Estimated by a model fitted to DFT

Within estimated HSE06, La_Ga–Ag_Ga in α-GaN is found to have an E_bind (neutral defects, energy released on pairing) of 0.29 eV.
Within ML-predicted HSE06, Be_Si–As_C in 4H-SiC is found to have an E_bind (As_C^• + Be_Si′′ -> (As_C–Be_Si)′, energy released on pairing) of 1.93 eV.